Rough figures, taken from calculations and perturbed at random.

With the approximate HSE06 hybrid DFT functional, the association energy (neutral pair from neutral constituents, > 0 is attractive) for the (V(O)–Sc(Ce)) defect complex in fluorite cerium dioxide (remark: a lower state of Sc_Ce–v_O(0) may be missing; a lower state of v_O(0) may be missing) works out to about 3.23 eV.
For a system consisting of the (S(As)–Mg(Ga)) defect complex in ZB gallium arsenide, the approximate HSE06 hybrid DFT association energy (neutral pair from neutral constituents, > 0 is attractive) is about 2.30 eV.
For the association energy (neutral pair from neutral constituents, > 0 is attractive) of the (Si(In)–Hf(In)) defect complex in cubic indium(III) oxide, approximate HSE06 hybrid DFT yields about -0.14 eV.
According to approximate HSE06 hybrid DFT, the association energy (neutral pair from neutral constituents, > 0 is attractive) for the (N(S)–Cl(S)) defect complex in tungstenite (tungsten disulfide) (P63/mmc) equals about 1.47 eV.
For the (V(Mo)–Ta(Mo)) defect complex in molybdenite (molybdenum disulphide) (P63/mmc), the association energy (neutral pair from neutral constituents, > 0 is attractive) at the approximate HSE06 hybrid DFT level of theory is 0.43 eV.
With exchange and correlation described by approximate HSE06 hybrid DFT, the association energy (neutral pair from neutral constituents, > 0 is attractive) for P on Si's site next to Ti on Si's site in 4H-SiC (P63mc) is 0.7 eV.
If approximate HSE06 hybrid DFT is used for N on O's site next to interstitial H in cubic Sc2O3 (Ia-3), the resulting association energy (neutral pair from neutral constituents, > 0 is attractive) is about 5.09 eV.
For the (H(i)–Sr(Zr)) defect complex in monoclinic zirconium dioxide (P21/c) (remark: the host may rearrange around Sr_Zr(0)), the approximate HSE06 hybrid DFT association energy (neutral pair from neutral constituents, > 0 is attractive) is 4.6 eV.
The approximate HSE06 hybrid DFT data give the association energy (neutral pair from neutral constituents, > 0 is attractive) for the (H(i)–H(i)) defect complex in cubic yttria (Ia-3) as about 4.29 eV.
